# Properties predicted by machine learning for real and hypothetical materials

We ran ML-r2SCAN+rVV10 on SnSeS (space group C2/m, No. 12) (remark: without LO-TO splitting) and found that its top optical phonon is 307 cm⁻¹.

When tetragonal Co2TiMgTe2 (space group I-42d) is calculated with ML-r2SCAN (remark: without LO-TO splitting), the top optical phonon is 304 cm⁻¹.

We ran ML-r2SCAN on Si<sub>4</sub>Ge<sub>2</sub>Pd<sub>3</sub>S<sub>18</sub> (space group P312, No. 149) (remark: without LO-TO splitting) and found that its top optical phonon is 615 cm⁻¹.

We ran ML-r2SCAN on KSrAl<sub>3</sub>Pd<sub>2</sub>N<sub>2</sub> (space group P-1, No. 2) (remark: without LO-TO splitting) and found that its top optical phonon is 804 cm⁻¹.

When Fr<sub>2</sub>Cs<sub>3</sub>Pr<sub>3</sub>Lu<sub>2</sub>Po<sub>10</sub> (space group P-1, No. 2) is calculated with ML-r2SCAN+rVV10 (remark: without LO-TO splitting), the top optical phonon is 141 cm⁻¹.

We ran ML-r2SCAN+U on nickel orthotitanate (space group Imma, No. 74) (remark: without LO-TO splitting) and found that its top optical phonon is 709 cm⁻¹.

We ran ML-r2SCAN on SrZr<sub>6</sub>Ni<sub>2</sub>Sb<sub>4</sub>Pd (space group P-62m, No. 189) (remark: without LO-TO splitting) and found that its top optical phonon is 234 cm⁻¹.

When La9AlIn2O18 (space group P21) is calculated with ML-r2SCAN (remark: without LO-TO splitting), the top optical phonon is 704 cm⁻¹.

We ran ML-r2SCAN on Cd<sub>3</sub>InAsSe<sub>2</sub>S (space group Pmm2, No. 25) (remark: without LO-TO splitting) and found that its top optical phonon is 280 cm⁻¹.

We ran ML-r2SCAN on Cs<sub>2</sub>Pa<sub>3</sub>PuO<sub>12</sub> (space group R-3m, No. 166) (remark: without LO-TO splitting) and found that its top optical phonon is 795 cm⁻¹.

We ran ML-r2SCAN+rVV10 on Na<sub>2</sub>ZnGeTe<sub>4</sub> (space group I-4, No. 82) (remark: without LO-TO splitting) and found that its top optical phonon is 236 cm⁻¹.

We ran ML-r2SCAN on barium indate (space group I-42m, No. 121) (remark: without LO-TO splitting) and found that its top optical phonon is 643 cm⁻¹.

We ran ML-r2SCAN on rubidium borohydride (space group Pnma, No. 62) (remark: without LO-TO splitting) and found that its top optical phonon is 2501 cm⁻¹.

When Ra<sub>2</sub>SnO<sub>4</sub> (space group I4/mmm, No. 139) is calculated with ML-r2SCAN (remark: without LO-TO splitting), the top optical phonon is 556 cm⁻¹.

We ran ML-r2SCAN+U on CaSnGeO<sub>5</sub> (space group P-1, No. 2) (remark: without LO-TO splitting) and found that its top optical phonon is 848 cm⁻¹.

When BaAl<sub>2</sub>SiO<sub>6</sub> (space group C2/c, No. 15) is calculated with ML-r2SCAN (remark: without LO-TO splitting), the top optical phonon is 1083 cm⁻¹.

We ran ML-r2SCAN+rVV10 on AgMnBiTe<sub>3</sub> (space group Cm, No. 8) (remark: without LO-TO splitting) and found that its top optical phonon is 174 cm⁻¹.

When KUO<sub>2</sub>(NO<sub>3</sub>)<sub>3</sub> (space group P-1, No. 2) is calculated with ML-r2SCAN (remark: without LO-TO splitting), the top optical phonon is 1610 cm⁻¹.

When HgSb<sub>2</sub> (space group Pna2<sub>1</sub>, No. 33) is calculated with ML-r2SCAN (remark: without LO-TO splitting), the top optical phonon is 176 cm⁻¹.

When ordered Hf<sub>0.25</sub>Zr<sub>0.75</sub>C (space group Pm-3m, No. 221) is calculated with ML-r2SCAN (remark: without LO-TO splitting), the top optical phonon is 578 cm⁻¹.

When Te<sub>3</sub>IrSe<sub>3</sub>Br<sub>3</sub> (space group P-31m, No. 162) is calculated with ML-r2SCAN+rVV10 (remark: without LO-TO splitting), the top optical phonon is 231 cm⁻¹.

When RbLuS<sub>2</sub> (space group R-3m, No. 166) is calculated with ML-r2SCAN (remark: without LO-TO splitting), the top optical phonon is 283 cm⁻¹.

We ran ML-r2SCAN on Zn<sub>3</sub>MnSe<sub>4</sub> (space group I-42m, No. 121) (remark: without LO-TO splitting) and found that its top optical phonon is 230 cm⁻¹.

When Cr(N2H5)2(SO4)2 (space group P-1) is calculated with ML-r2SCAN+U+rVV10 (remark: without LO-TO splitting), the top optical phonon is 3525 cm⁻¹.